# Estimates from a network trained on simulations for possibly hypothetical materials

Within ML-hybrid DFT (HSE06), the rubidium actinium cadmium sulfide RbAcCdS3 in Cmcm, #63 is found to have a predicted band gap of 3.37 eV.
Within ML-HSEsol, the strontium zinc bismuth phosphide Sr16Zn7BiP16 in P1, #1 is found to have a predicted band gap of 0.40 eV.
Within ML-hybrid DFT (HSE06), the barium nickel cobalt selenide Ba4Ni3CoSe8 in Amm2, #38 is found to have a predicted band gap of 1.05 eV.
Al2 In2 O15 Y2 Zn6 in P321, #150 was studied in ML-hybrid DFT (HSE06), where its predicted band gap equals 3.47 eV.